# Properties predicted by machine learning for known or invented materials

Calculations on the ScGe/GaSb(001) interface with ML-r2SCAN with HSE06 band edges (remark: this method failed a lab check) yield a φBn of 0.22 eV.
With ML-r2SCAN with HSE06 band edges, we obtain for the Mg2La/Ge(001) interface (remark: this method failed a lab check) a φBn of 0.30 eV.
Calculations on IrGa on AlGaN2(000-1) with ML-r2SCAN with HSE06 band edges (remark: this method failed a lab check) yield a φBn of 2.14 eV.
Calculations on the LaGe/AlGaN2(0001) interface with ML-r2SCAN with HSE06 band edges (remark: this method failed a lab check) yield a φBn of 0.85 eV.
Calculations on the PtAl2/diamond(001) interface with ML-r2SCAN with HSE06 band edges (remark: this method failed a lab check) yield a φBn of 4.70 eV.
With ML-r2SCAN with HSE06 band edges, we obtain for HfGe2 on 3C-SiC(110) (remark: this method failed a lab check) a φBn of 0.58 eV.
With ML-r2SCAN with HSE06 band edges, we obtain for Pt2Si on β-Ga2O3(010) (remark: this method failed a lab check) a φBn of 0.55 eV.
Calculations on the ZrNi2Si2/ZnO(10-10) interface with ML-r2SCAN with HSE06 band edges (remark: this method failed a lab check) yield a φBn of -0.26 eV.
With ML-r2SCAN with HSE06 band edges, we obtain for the RhBi2/AlGaAs2(110) interface (remark: this method failed a lab check) a φBn of 0.98 eV.
Calculations on the NbSn2/Si(110) interface with ML-r2SCAN with HSE06 band edges (remark: this method failed a lab check) yield a φBn of 0.50 eV.
Calculations on the MoRh3/SiGe(110) interface with ML-r2SCAN with HSE06 band edges (remark: this method failed a lab check) yield a φBn of 0.77 eV.
Calculations on ScNi2 on β-Ga2O3(001) with ML-r2SCAN with HSE06 band edges (remark: this method failed a lab check) yield a φBn of -0.03 eV.
Calculations on the VSi2/GaN(10-10) interface with ML-r2SCAN with HSE06 band edges (remark: this method failed a lab check) yield a φBn of 0.66 eV.
With ML-r2SCAN with HSE06 band edges, we obtain for the ScGa2/β-Ga2O3(100) interface (remark: this method failed a lab check) a φBn of 0.00 eV.
With ML-r2SCAN with HSE06 band edges, we obtain for the TaAl3/SiGe(001) interface (remark: this method failed a lab check) a φBn of 0.55 eV.
With ML-r2SCAN with HSE06 band edges, we obtain for YPd3 on AlN(0001) (remark: this method failed a lab check) a φBn of 2.81 eV.